* amorphous Cu67Sr33 oxide: ML-r²SCAN+rVV10 (remark: a learned potential made the glass) Young's modulus of elasticity 60 GPa